Estimates for ideal, clean interfaces

1. orthorhombic Ru2Si(100)/tetragonal Zr5Te4(110) interface: estimated r2SCAN+rVV10 work of separation 2.7 J/m²
2. tetragonal TiGa3(001)/tetragonal Ta2B(101) interface: estimated r2SCAN+rVV10 work of separation 4.02 J/m²
3. cubic SnF3(111)/trigonal Mg3Sb2(0001) interface: estimated r2SCAN+rVV10 work of separation 1.17 J/m²
4. trigonal SiTe2(0001)/tetragonal WSi2(101) interface: estimated r2SCAN+rVV10 work of separation 1.11 J/m²
5. hexagonal Zr(10-10)/orthorhombic BiNbO4(110) interface: estimated r2SCAN+rVV10 (remark: this method failed a lab check: work of separation) work of separation 4.29 J/m²
6. orthorhombic PtSi(100)/cubic ZnTe(110) interface: estimated r2SCAN+rVV10 (remark: this method failed a lab check: work of separation) work of separation 1.18 J/m²
7. Pm-3m Po(100) on Pm-3n Nb3Pt(110): estimated r2SCAN+rVV10 work of separation 2.86 J/m²
8. tetragonal YSi2(103)/hexagonal TaB2(0001) interface: estimated r2SCAN+rVV10 work of separation 3.72 J/m²
9. cubic Cu(111)/cubic YB6(111) interface: estimated r2SCAN+rVV10 work of separation 2.28 J/m²
10. cubic ScRh3(100)/rhombohedral LiCoO2(10-14) interface: estimated r2SCAN+rVV10 (remark: this method failed a lab check: work of separation) work of separation 3.17 J/m²
11. TiN(001)/CuAl2-structured Ta2B(101) interface: estimated r2SCAN+rVV10 (remark: this method has passed no lab check, and failed one on pairs that react) work of separation 3.57 J/m²
12. orthorhombic Y3Ge5(001)/hexagonal LaSeF(10-10) interface: estimated r2SCAN+rVV10 (remark: this method failed a lab check: work of separation) work of separation 0.97 J/m²
13. cubic LiZn(111)/cubic V(100) interface: estimated r2SCAN+rVV10 work of separation 2.32 J/m²
14. tetragonal Mn2Au(110)/cubic Fe3Al(111) interface: estimated r2SCAN+rVV10 work of separation 3.21 J/m²
15. F-43m GaP(110) on F-43m ZnSe(110): estimated r2SCAN+rVV10 work of separation 1.54 J/m²
16. tetragonal MoO2(001)/hexagonal ScB2(10-11) interface: estimated r2SCAN+rVV10 work of separation 2.6 J/m²